Estimated by a model fitted to DFT

At the estimated r2SCAN+rVV10 level, a niobium gallium carbide (10-10)/hafnium germanate (112) stack (remark: this method failed a lab check: work of separation) shows an ideal work of separation (W_sep) of 2.08 J m-2.
According to estimated r2SCAN+rVV10, Im-3m V(110) on Fm-3m Al(111) has an ideal work of separation (W_sep) of 4.24 J m-2.
At the estimated r2SCAN+rVV10 level, an iron platinum (101)/YMg(100) stack shows an ideal work of separation (W_sep) of 3.39 J m-2.
At the estimated r2SCAN+rVV10 level, TiAl(101) on PtSi(011) (MnP structure) (remark: this method has passed no lab check, and failed one on pairs that react) shows a separation work of 2.93 J m-2.
At the estimated r2SCAN+rVV10 level, I4/m Nb5Se4(100) on Fm-3m KBr(100) (remark: this method failed a lab check: work of separation) shows an ideal work of separation (W_sep) of 0.12 J m-2.
At the estimated r2SCAN+rVV10 level, a nickel germanide (001)/tetragonal molybdenum dioxide (100) stack shows an ideal work of separation (W_sep) of 1.31 J m-2.
At the estimated r2SCAN+rVV10 level, a magnesium(0001)/silicon carbide (111)A (F-43m) stack (remark: this method failed a lab check: work of separation) shows an ideal work of separation (W_sep) of 2.82 J m-2.
According to estimated r2SCAN+rVV10, a monoclinic bismuth vanadate (010)/tungsten trioxide (001) stack has an ideal work of separation (W_sep) of 0.49 J m-2.
According to estimated r2SCAN+rVV10, a copper(110)/indium bismuthide (102) stack has an ideal work of separation (W_sep) of 1.69 J m-2.
At the estimated r2SCAN+rVV10 level, a niobium(100)/silicon(111) stack (remark: this method failed a lab check: work of separation) shows an ideal work of separation (W_sep) of 4.26 J m-2.
At the estimated r2SCAN+rVV10 level, a LuMg(111)/cubic cadmium selenide (111)A stack (remark: this method failed a lab check: work of separation) shows an ideal work of separation (W_sep) of 2.25 J m-2.
At the estimated r2SCAN+rVV10 level, an indium monotelluride (100)/hafnium tritelluride (001) stack shows an ideal work of separation (W_sep) of 0.41 J m-2.
According to estimated r2SCAN+rVV10, P63/mmc C(0001) on P42/mnm V8N(100) has an ideal work of separation (W_sep) of 1.8 J m-2.
At the estimated r2SCAN+rVV10 level, a Ba2BiSbO6(10-11)/osmium diphosphide (010) stack shows an ideal work of separation (W_sep) of 0.62 J m-2.
According to estimated r2SCAN+rVV10, a strontium tungstate (101)/NbBO4(100) stack has an ideal work of separation (W_sep) of 0.72 J m-2.
According to estimated r2SCAN+rVV10, a tin(110)/platinum digermanide (010) stack has an ideal work of separation (W_sep) of 1.61 J m-2.
According to estimated r2SCAN+rVV10, a LaRh2(110)/magnesium fluoride (100) stack (remark: this method failed a lab check: work of separation) has an ideal work of separation (W_sep) of 0.88 J m-2.
At the estimated r2SCAN+rVV10 level, a sodium nitrate (0001)/zinc metasilicate (100) stack shows an ideal work of separation (W_sep) of 0.5 J m-2.
According to estimated r2SCAN+rVV10, a palladium diantimonide (110)/scandium tantalate (110) stack (remark: this method failed a lab check: work of separation) has an ideal work of separation (W_sep) of 0.57 J m-2.
According to estimated r2SCAN+rVV10, P-6m2 WC(10-10) on I4/mcm Mo2B(211) has an ideal work of separation (W_sep) of 5.29 J m-2.
According to estimated r2SCAN+rVV10, P63/mmc Tc(0001) on Fm-3m CdF2(111) (remark: this method failed a lab check: work of separation) has an ideal work of separation (W_sep) of 1.15 J m-2.
At the estimated r2SCAN+rVV10 level, Pnnm CuSe2(101) on Im-3m W(100) shows an ideal work of separation (W_sep) of 4.64 J m-2.
At the estimated r2SCAN+rVV10 level, a fcc cobalt(111)/Nb2B3(010) stack shows an ideal work of separation (W_sep) of 4.4 J m-2.
At the estimated r2SCAN+rVV10 level, a ZrNi3(10-10)/AuZn(110) stack shows an ideal work of separation (W_sep) of 3.36 J m-2.